As₄BeGe₂Mg (I-4), point defect C_As by ML-r2SCAN with HSE06 band edges (remark: further charges may be stable) => charge-state transition level (0/−1) referenced to the VBM 0.02 eV
glassy AsTe (atomic ratio As:Te = 57:43) by ML-r2SCAN+D3 (remark: a learned potential made the glass) => estimated electronic gap not counting tail states 1.04 eV